{"compound": "Co(10-10)/single-layer HfSe2 contact", "method": "ML-r²SCAN+rVV10 with HSE06 band edges", "remark": "this method failed a lab check", "barrier height ΦBn [eV]": 0.21}
{"compound": "Rh4Si3As", "space_group": "Pm, #6", "system": "(1 0 1) slab", "method": "ML-RPBE", "DFT (RPBE) adsorption energy for H* [eV]": -0.33}
{"compound": "Ca6Nb2O11", "space_group": "P1, #1", "method": "ML-r²SCAN+rVV10", "compression modulus [GPa]": 122}
{"compound": "ScBaPS", "space_group": "R3m, #160", "method": "ML-DFT-r2SCAN", "compression modulus [GPa]": 63}
{"compound": "Er3Ni4Si4", "space_group": "Immm, #71", "method": "ML-DFT-r2SCAN", "compression modulus [GPa]": 136}
{"compound": "MgHg2H2S", "space_group": "Cmc2_1, #36", "method": "ML-r²SCAN and r²SCAN+rVV10", "electronic dielectric constant": 6.47}
{"compound": "amorphous Ge16Te71Se13", "method": "ML-r²SCAN with HSE06's shift", "remark": "a learned potential made the glass; this method failed a lab check", "predicted Tauc-plot optical bandgap [eV]": 0.68}
{"compound": "MnFeP2O7", "space_group": "P4_2/mmc, #131", "method": "ML-DFT-HSE06", "predicted VBM–CBM gap [eV]": 4.01}